Estimates only: a machine-learned model predicted what each named method would give, and no value below is a calculation or measurement. Some random noise has been added.

When the gallium–lithium complex (Ga_Al–Li_i) in rhombohedral lanthanum aluminum oxide (No. 167) is treated with surrogate HSE06, the binding energy of the complex (> 0 is attractive) for neutral defects is 1.0 eV.
In the surrogate HSE06 description of a defect pair of an arsenic-on-oxygen substitution and a selenium-on-oxygen substitution in sinoite (disilicon dinitride oxide), the complex binding energy for neutral defects (positive = bound) is about -0.4 eV.
Method: surrogate HSE06; property: E_b for neutral defects (energy cost of separating the pair); structure: a vacancy of N next to Fe on B's site in h-BN (P63/mmc); value: 3.3 eV.
For a system consisting of S on O's site next to Se on O's site in wurtzite BeO (P63mc), the surrogate HSE06 complex binding energy (neutral pair from neutral constituents, > 0 is attractive) is -0.4 eV.
The surrogate HSE06 Eb (positive if bound) for neutral defects for N on O's site next to interstitial C in Cu2O (Pn-3m) is 1.7 eV.
In the surrogate HSE06 description of Cd on Al's site next to interstitial Zn in rhombohedral LaAlO3 (R-3c), the pairing energy for neutral defects (positive means attraction) is about 4.6 eV.
In the surrogate HSE06 description of the (Mn_Sn + Sc_i) complex in α-SnO, the pairing energy (neutral defects, > 0 is attractive) is about 1.35 eV.
The surrogate HSE06 result for the binding energy E$_{b}$ for neutral defects (positive means attraction) of interstitial Mn next to interstitial Na in cubic BAs (F-43m) is 1.20 eV.
Applied to Sc on the Sr site next to the Co interstitial in tetragonal strontium titanium oxide (I4/mcm), surrogate HSE06 gives the binding energy (positive if they attract) (between neutral defects) as about 1.57 eV.
The entry for a complex of a fluorine atom occupying an arsenic lattice site and a ruthenium atom occupying a boron lattice site (F_As–Ru_B) in cubic boron arsenide records the surrogate HSE06 binding energy (positive if they attract) (between neutral defects) as about 2.1 eV.
Surrogate HSE06 binding energy (positive if they attract) (between neutral defects) for Br on Se's site next to interstitial Al in 2H-WSe2 (P63/mmc): 0.5 eV.
Density functional theory with surrogate HSE06 puts the neutral complex binding energy for the 1NN complex of a single F atom replacing Se with a single Li adatom in single-layer WSe₂ at 1.14 eV.
We report the surrogate HSE06 binding energy Eb (neutral defects, positive means attraction) for an interstitial copper atom paired with an interstitial vanadium atom in ZrSiO4 (I4_1/amd) as -0.42 eV.
Evaluating the binding energy (positive if they attract) (between neutral defects) for a Cu–Fe defect pair (Cu_{Al}–Fe_{i}) in rhombohedral lanthanum aluminium oxide with surrogate HSE06 gives 3.9 eV.
Surrogate HSE06 predicts the binding energy E$_b$ (neutral pair from neutral constituents, positive if bound) for a F–Cr defect pair (F$_{\mathrm{O}}$–Cr$_{\mathrm{i}}$) in hafnium dioxide (Pca2$_1$) to be -0.32 eV.
